ML estimates (not simulated directly):

| Compound | Space group | System | Functional | Remark | Result |
|---|---|---|---|---|---|
| InAlSb4TeS8 | C2/c, no. 15 | antisite In on the Al sublattice | ML-r2SCAN+rVV10 with HSE06 band edges | further charges may be stable | (0/+1) defect level above the top of the valence band 0.1 eV |
| ZrSc2BaS6 | C2/m, no. 12 | - | ML-r2SCAN+rVV10 | - | bulk modulus B0 44 GPa |
| HoCdS2 | Pnma | - | ML-r2SCAN | without LO-TO splitting | highest Γ-point phonon frequency 325 cm^-1 |
| Au2Ga on AlN(000-1) | - | - | ML-r2SCAN | - | γ_int 1.3 J/m² |
| crystalline Hf3NbN4 on amorphous SiO2 | - | - | ML-r2SCAN | a learned potential made the glass | unrelaxed work of separation 0.6 J/m² |
| Pt2Sn3 on AlSb(110) | - | - | ML-r2SCAN with HSE06 band edges | this method failed a lab check | n-type Schottky barrier 1.0 eV |
| YLiO2 | I4_1/amd, no. 141 | - | ML-DD-RSH-CAM | - | estimated band gap 7.7 eV |
| InGa3Au2(312) surface | P4/mmm, no. 123 | - | ML-r2SCAN | - | surface energy σ 0.6 J/m² |
| crystalline ZrC on amorphous Al2O3 | - | - | ML-r2SCAN | a learned potential made the glass; this method failed a lab check | effective gate work function φm,eff 4.3 eV |
| MgMnP2O7 | P21/c | - | ML-r2SCAN | - | effective mass of holes 24 m0 |
| Pt(110) contact to MoS2 monolayer | - | - | ML-r2SCAN+rVV10 | - | unrelaxed work of separation W_sep 1.7 J/m² |
| AlInCo2O6 | C2/m, no. 12 | - | ML-r2SCAN+U | - | elastic shear modulus 80 GPa |
| VTc(111) on Sb2Te(0001), coincidence cell 2 | - | - | ML-r2SCAN+rVV10 | this method failed a lab check | separation work 2.8 J/m² |
| Co61Ti30Ga9 glass | - | - | ML-r2SCAN | a learned potential made the glass | mass density (ρ) 7.4 g/cm3 |
| GdK3Si2O7 | P6_3/mcm, no. 193 | - | ML-r2SCAN | without LO-TO splitting | highest Γ-point phonon frequency 1078 cm^-1 |
| Ni3MoHW3O8 | P1, no. 1 | - | ML-r2SCAN | - | effective mass of electrons 5 m0 |